Machine-learning estimates for real and hypothetical materials (not simulated directly):

ML-r2SCAN meta-GGA run on SrPd₄Si₂ (Cmmm, no. 65) finished: reflectance (650 nm) = 58.7 %
ML-r2SCAN meta-GGA run on NaSc₄Sn₈ (I4/mmm, no. 139) finished: reflectance (650 nm) = 60.0 %
ML-r2SCAN meta-GGA run on Hf₄IrZnC₂ (P6̄m2, no. 187) finished: reflectance (650 nm) = 50.9 %
ML-r2SCAN meta-GGA run on AlInSb (P312, no. 149) finished: reflectance (650 nm) = 64.6 %
ML-r2SCAN meta-GGA run on Pd2Pt3Ag (P4/mmm) finished: reflectance (650 nm) = 74.4 %
ML-r2SCAN meta-GGA run on In₅Sn (I4/mcm, no. 140) finished: reflectance (650 nm) = 88.3 %
ML-r2SCAN meta-GGA run on TiNb3Cr2Ge3B3 (P4/mmm) finished: reflectance (650 nm) = 52.1 %
ML-r²SCAN+rVV10 run on Na₆TlBr₈ (Fm3̄m, no. 225) finished: reflectance (650 nm) = 9.3 %
ML-r²SCAN+rVV10 run on La₃Bi₃O₈ (P4₂/nmc, no. 137) finished: reflectance (650 nm) = 12.9 %
ML-r2SCAN meta-GGA run on SrScSeS (R3m, no. 160) finished: reflectance (650 nm) = 17.8 %
ML-r2SCAN meta-GGA run on RhAu5 (C2/m) finished: reflectance (650 nm) = 66.5 %
ML-r2SCAN meta-GGA run on Hf3Au2Zn4 (C2/m) finished: reflectance (650 nm) = 54.7 %
ML-r2SCAN meta-GGA run on Sr2RhAgC (P4/mmm) finished: reflectance (650 nm) = 48.7 %
ML-r2SCAN meta-GGA run on Lu₃GaO (Pm3̄m, no. 221) finished: reflectance (650 nm) = 59.8 %
ML-r2SCAN meta-GGA run on TiNb₄Co₅ (P4/mmm, no. 123) finished: reflectance (650 nm) = 50.6 %
ML-r2SCAN meta-GGA run on LuMn₂Cu₂ (I4/mmm, no. 139) finished: reflectance (650 nm) = 56.6 %